According to ML-r²SCAN, quasi-harmonic to first order, molybdenum monocarbide (MoC) (P-6m2) has a r2SCAN-calculated average linear thermal expansivity at room temperature of 4.0 ppm/K. According to ML-r²SCAN, quasi-harmonic to first order, Sc2BeCr2InC3 (P-31m) has a r2SCAN-calculated average linear thermal expansivity at room temperature of 8.0 ppm/K. According to ML-r²SCAN, quasi-harmonic to first order, lanthanum aluminate (LaAlO3) (R-3c) has a r2SCAN-calculated average linear thermal expansivity at room temperature of 8.0 ppm/K. At the ML-r²SCAN, quasi-harmonic to first order level, NaY3BP3N6 (P-1) shows a r2SCAN-calculated average linear thermal expansivity at room temperature of 8.0 ppm/K. According to ML-r²SCAN, quasi-harmonic to first order, NdAsO4 (P21/c) has a r2SCAN-calculated average linear thermal expansivity at room temperature of 7.3 ppm/K. According to ML-r²SCAN, quasi-harmonic to first order, MgZnGe2As4 (I-4) has a r2SCAN-calculated average linear thermal expansivity at room temperature of 6.5 ppm/K. According to ML-DFT (r2SCAN), Pa2Te (P4/nmm) has an average linear thermal expansion coefficient at room temperature of 10.4 ppm/K. At the ML-DFT (r2SCAN) level, Co2MnTe (Fm-3m) shows an average linear thermal expansion coefficient at room temperature of 13.7 ppm/K. At the ML-DFT (r2SCAN) level, CaCu2P4 (Fddd) shows an average linear thermal expansion coefficient at room temperature of 13.1 ppm/K. According to ML-DFT (r2SCAN), osmium monoboride (OsB) (P-6m2) has an average linear thermal expansion coefficient at room temperature of 4.4 ppm/K. According to ML-r²SCAN, quasi-harmonic to first order, TiPtRh2 (Amm2) has a r2SCAN-calculated average linear thermal expansivity at room temperature of 8.6 ppm/K. According to ML-r²SCAN, quasi-harmonic to first order, YCrGaNi2Pb (Immm) has a r2SCAN-calculated average linear thermal expansivity at room temperature of 13.6 ppm/K. At the ML-r²SCAN, quasi-harmonic to first order level, TiNiCo2 (P-3) shows a r2SCAN-calculated average linear thermal expansivity at room temperature of 11.0 ppm/K. At the ML-DFT (r2SCAN) level, Ba3Ni2Ge9O23 (P2) shows an average linear thermal expansion coefficient at room temperature of 7.3 ppm/K. According to ML-r²SCAN+U, Ga4Cr2S9 (P-3c1) has an average linear thermal expansion coefficient at room temperature of 10.2 ppm/K. At the ML-DFT (r2SCAN) level, B20 manganese monogermanide shows an average linear thermal expansion coefficient at room temperature of 27.0 ppm/K. According to ML-DFT (r2SCAN), zirconium nitride (ZrN) (Fm-3m) has an average linear thermal expansion coefficient at room temperature of 6.7 ppm/K. At the ML-r²SCAN, quasi-harmonic to first order level, Zr2TiPd (Cmcm) shows a r2SCAN-calculated average linear thermal expansivity at room temperature of 8.7 ppm/K. At the ML-r²SCAN, quasi-harmonic to first order level, Sr2Zr2SiW2O14 (Pnma) shows a r2SCAN-calculated average linear thermal expansivity at room temperature of 6.6 ppm/K. At the ML-r²SCAN, quasi-harmonic to first order level, FePd7 (Fm-3m) shows a r2SCAN-calculated average linear thermal expansivity at room temperature of 12.3 ppm/K. According to ML-r²SCAN, quasi-harmonic to first order, Sc2HfN3 (I-4m2) has a r2SCAN-calculated average linear thermal expansivity at room temperature of 6.6 ppm/K. According to ML-DFT (r2SCAN), Ti3AuC (Imma) has an average linear thermal expansion coefficient at room temperature of 6.7 ppm/K. According to ML-r²SCAN+rVV10, quasi-harmonic to first order, MgGa2GeSb4 (I-42m) has a r2SCAN-calculated average linear thermal expansivity at room temperature of 5.8 ppm/K. According to ML-r²SCAN, quasi-harmonic to first order, Sc2RuSi2 (P-4m2) has a r2SCAN-calculated average linear thermal expansivity at room temperature of 8.6 ppm/K.